ML-RPBE gives the (101̄1) surface of Sr₃Sc₂Al₃Ga₂Au₃₀ (space group P3̄m1, No. 164) an E_ad of C using RPBE of 3.62 eV.
an ML model of the study of adsorption in HSE06+D4 (starting from r²SCAN's structures) gives the (100) surface of Zn₃BeTe₄ (space group P4̄3m, No. 215) a CO adsorption energy (HSE06+D4) of -0.48 eV.
an ML model of the study of adsorption in HSE06+D4 (starting from r²SCAN's structures) gives the (001) surface of GaScSb2 (space group P4/mmm) an OH adsorption energy (HSE06+D4) of -0.44 eV.
ML-RPBE predicts that the (201̄) surface of Y₈PdAg₂ (space group C2/m, No. 12) has an E_ad of O using RPBE of -3.43 eV.
ML-r2SCAN meta-GGA gives the (111) surface of pyrochlore Gd₂Mo₂O₇ a CH₃ adsorption energy (r2SCAN) of 0.11 eV.
an ML model of the study of adsorption in HSE06 (starting from r²SCAN's structures) predicts that the (110) surface of LaIrO3 (space group F-43m) has an adsorption energy E_ads of CO calculated with the HSE06 hybrid functional of -2.61 eV.
ML-RPBE gives the (112) surface of Rh5AlSi (space group P4/mmm) a *CO adsorption energy ΔE from RPBE of -1.90 eV.
ML-r2SCAN meta-GGA gives the (10-11) surface of Nb3Cu4Ge2 (space group P-62m) a CO adsorption energy (r2SCAN) of -2.46 eV.